Ti(10-11) deposited on Lu2WO6(100); ML-r²SCAN+rVV10 (remark: this method failed a lab check); work of separation: 3.06 J/m²